Within ML-r2SCAN, Ba12 Ca3 Cu3 Sr4 in C2 is found to have a K_0 of 11.0 GPa.